Pb(110)/ML PbI2
functional: ML-r²SCAN+rVV10
energy per unit area to separate the interface into unrelaxed slabs: 0.24 J/m^2